Machine-learning estimates, not calculations

ordered ferroelectric Hf0.5Zr0.5O2, interstitial Cu (Cu_i) diffusion, q=+2 by estimated r²SCAN -> migration barrier 1.71 eV